## Rb2SrLiIrF9 (space group P21/c)
ML-HSE06 results
reflectivity below the band gap: 0.0386